Estimates for ideal, clean interfaces

| Compound | Theory | Remark | Work of interfacial separation [J m-2] |
|---|---|---|---|
| Ni<sub>2</sub>In<sub>3</sub>(10-10) [P-3m1] on Nb<sub>2</sub>GaC(0001) [P6<sub>3</sub>/mmc] | ML-predicted r2SCAN+rVV10 | - | 3.81 |
| Yb(110) [Fm-3m] on Ti<sub>3</sub>O(10-10) [P-31c] | ML-predicted r2SCAN+rVV10 | - | 1.8 |
| C2/m Ta2Te3(20-1) on P42/mnm MoO2(100) | ML-predicted r2SCAN+rVV10 | - | 0.35 |
| SrNb<sub>4</sub>O<sub>6</sub>(001) [P4/mmm] on BaTiO<sub>3</sub>(110) [P4mm] | ML-predicted r2SCAN+rVV10 | this method failed a lab check: work of separation | 1.29 |
| Pt(100) [Fm-3m] on NbIr(100) [P4/mmm] | ML-predicted r2SCAN+rVV10 | - | 5.49 |
| YSi<sub>2</sub>(10-10) [P6/mmm] on ZnTe(110) [F-43m] | ML-predicted r2SCAN+rVV10 | this method failed a lab check: work of separation | 0.46 |
| P63/mmc Ti2GaC(0001) on R-3c LaAlO3(10-11) | ML-predicted r2SCAN+rVV10 | this method failed a lab check: work of separation | 2.26 |
| P63/mmc C(0001) on R-3m Bi4Te3(10-14) | ML-predicted r2SCAN+rVV10 | this method failed a lab check: work of separation | 0.26 |